Surrogate-model predictions for possibly hypothetical materials

## BaCu$_{4}$Ge (#187)
ML-DFT (r2SCAN) results
B$_{0}$: 78 GPa